Estimates, from a fitted model

Columns: ML-estimated linear coefficient of thermal expansion [ppm/K]; ML-estimated average volume per atom [Å³]
Ni0.68Pd0.32 | 13 12.3
Mn0.97Mg0.02Ca0.009Ba0.001SiO3 | 10 11.5
EuBe2N2 | 9 11.3
LaCr$_{0.76}$Mg$_{0.24}$O$_{3}$ | 9 11.8
BiAs$_{0.92}$P$_{0.08}$O$_{4}$ | 10 13.3
P6/mmm Nb$_{0.3}$Ca$_{0.7}$B$_{1.99}$ | 8 11.3
CdZnHo$_{4}$S$_{8}$ | 8 24
Cd$_{0.2}$Cu$_{0.8}$ | 17 13.3
HfCa$_{6}$Se$_{8}$ | 14 26
Co$_{4}$Pr$_{2}$Si$_{2}$O$_{11}$ | 11 11.6
CsNa$_{1.88}$Ag$_{0.12}$As | 35 30